At the ML-r2SCAN level, the CdZnTe₂(001)–VRh₃ interface shows an interfacial energy σ of 0.9 J m-2. At the ML-r2SCAN level, ScPd on InAs(001) shows an interfacial energy σ of -0.1 J m-2. According to ML-r2SCAN, the AlGaN₂(0001)–Gd interface has an interfacial energy σ of -2.0 J m-2. According to ML-r2SCAN, the GaN(0001)–Ru₂Si interface has an interfacial energy σ of 1.9 J m-2. According to ML-r2SCAN, the Ga₂AsP(001)–NbCrN interface has an interfacial energy σ of 0.5 J m-2. At the ML-r2SCAN level, the AlSb(110)–ZrVSi interface shows an interfacial energy σ of 0.7 J m-2. According to ML-r2SCAN, the InGaP₂(110)–Pd₂Si interface has an interfacial energy σ of 0.9 J m-2. At the ML-r2SCAN level, the In₂AsP(110)–Y₅Ge₃ interface shows an interfacial energy σ of -1.1 J m-2. According to ML-r2SCAN, the CdTe(001)–Fe interface has an interfacial energy σ of 3.2 J m-2. At the ML-r2SCAN level, the CdSe(0001)–ZrRh₃ interface shows an interfacial energy σ of 0.4 J m-2. At the ML-r2SCAN level, the SiGe(110)–NiAs interface shows an interfacial energy σ of 0.7 J m-2. According to ML-r2SCAN, the Ge(111)–ZrOs interface has an interfacial energy σ of 0.7 J m-2. According to ML-r2SCAN, the GaN(10-10)–Pd interface has an interfacial energy σ of 1.1 J m-2. According to ML-r2SCAN, the Si(111)–AuGa interface has an interfacial energy σ of 0.6 J m-2. At the ML-r2SCAN level, the 3C-SiC(001)–HfAl₃ interface shows an interfacial energy σ of 2.3 J m-2. According to ML-r2SCAN, Pt3Pb on Si(111), with segregated Pd has an interfacial energy σ of -2.0 J m-2.